Output of a DFT surrogate (not first-principles results).

With ML-HSE06 with spin–orbit coupling, we obtain for AlAs0.875Sb0.125/Hg0.5Zn0.5S0.9375Se0.0625 on GaAs(001) (remark: this method failed a lab check) a conduction band offset E_c(second layer) − E_c(first layer) of -0.9 eV. Calculations on the junction between AlN and In0.0625Al0.625Ga0.3125N on GaN(10−10) with ML-HSE06 with spin–orbit coupling (remark: this method failed a lab check) yield a conduction band offset E_c(second layer) − E_c(first layer) of -0.8 eV. With ML-HSE06 with spin–orbit coupling, we obtain for Al0.375Ga0.625As0.875P0.125/In0.4375Ga0.5625As on Ge(110) (remark: this method failed a lab check) a conduction band offset E_c(second layer) − E_c(first layer) of -0.6 eV. With ML-HSE06 with spin–orbit coupling, we obtain for the junction between In0.0625Al0.4375Ga0.5N and AlN on Al0.1875Ga0.8125N(10−10) (remark: this method failed a lab check) a conduction band offset E_c(second layer) − E_c(first layer) of 1.0 eV. With ML-HSE06 with spin–orbit coupling, we obtain for the junction between Al0.3125Ga0.6875N and In0.375Ga0.625N on GaN(10−10) (remark: this method failed a lab check) a conduction band offset E_c(second layer) − E_c(first layer) of -1.2 eV. With ML-HSE06 with spin–orbit coupling, we obtain for In0.25Ga0.75As0.1875Sb0.8125/In0.1875Al0.8125As on InAs(001) (remark: this method failed a lab check) a conduction band offset E_c(second layer) − E_c(first layer) of 0.3 eV. Calculations on the junction between ZnSe and InP on InP(001) with ML-HSE06 with spin–orbit coupling (remark: this method failed a lab check) yield a conduction band offset E_c(second layer) − E_c(first layer) of -0.3 eV. With ML-HSE06 with spin–orbit coupling, we obtain for the junction between Hg0.5Mg0.5S and Zn0.375Mg0.625Se0.875Te0.125 on InP(001) (remark: this method failed a lab check) a conduction band offset E_c(second layer) − E_c(first layer) of 1.0 eV. Calculations on the junction between Si0.46875Ge0.5Sn0.03125 and Si0.875Ge0.125 on Si0.375Ge0.625(001) with ML-HSE06 with spin–orbit coupling (remark: this method failed a lab check) yield a conduction band offset E_c(second layer) − E_c(first layer) of -0.4 eV. Calculations on the junction between GaP0.1875Sb0.8125 and In0.125Al0.875As on In0.25Al0.75As(001) with ML-HSE06 with spin–orbit coupling (remark: this method failed a lab check) yield a conduction band offset E_c(second layer) − E_c(first layer) of -0.2 eV. Calculations on Al0.3125Ga0.6875As0.8125P0.1875/In0.4375Ga0.5625P on GaP(001) with ML-HSE06 with spin–orbit coupling (remark: this method failed a lab check) yield a conduction band offset E_c(second layer) − E_c(first layer) of 0.0 eV. With ML-HSE06 with spin–orbit coupling, we obtain for Si0.8125Ge0.09375Sn0.09375/Zn0.3125Cd0.6875Se on In0.375Ga0.625As(001) (remark: this method failed a lab check) a conduction band offset E_c(second layer) − E_c(first layer) of 0.0 eV. Calculations on the junction between In0.9375Al0.0625As0.875Sb0.125 and InAs0.3125P0.6875 on InAs0.5P0.5(001) with ML-HSE06 with spin–orbit coupling (remark: this method failed a lab check) yield a conduction band offset E_c(second layer) − E_c(first layer) of 0.2 eV. With ML-HSE06 with spin–orbit coupling, we obtain for the junction between GaP0.5Sb0.5 and Al0.875Ga0.125Sb on GaSb(001) (remark: this method failed a lab check) a conduction band offset E_c(second layer) − E_c(first layer) of 0.7 eV. With ML-HSE06 with spin–orbit coupling, we obtain for the junction between GaAs0.6875P0.3125 and Zn0.625Cd0.375S0.5625Se0.4375 on AlAs(110) (remark: this method failed a lab check) a conduction band offset E_c(second layer) − E_c(first layer) of -0.3 eV. With ML-HSE06 with spin–orbit coupling, we obtain for the junction between AlAs0.6875P0.3125 and In0.375Al0.4375Ga0.1875P on Si0.75Ge0.25(001) (remark: this method failed a lab check) a conduction band offset E_c(second layer) − E_c(first layer) of 0.2 eV.